Estimates from a network trained on simulations for materials that may not exist (not simulated directly).

[ML-HSE06] rhombohedral Cl2FPu (#160): predicted E_gap = 3.30 eV
[ML-r2SCAN+rVV10] a-Si–Ta–Hf–O (23.3 at.% Si, 5.8 at.% Ta, 3.2 at.% Hf and 67.6 at.% O) (remark: a learned potential made the glass): volumetric mass density = 3.76 g/cm^3
[ML-HSE06] monoclinic ditellurium pentoxide (#4), nitrogen on the oxygen site (N_O) (remark: further charges may be stable): (0/-) acceptor level above the valence band = 1.58 eV
[ML-r2SCAN] rhombohedral Hf2PtC (hafnium platinum carbide) (#166): plasma frequency = 4.63 eV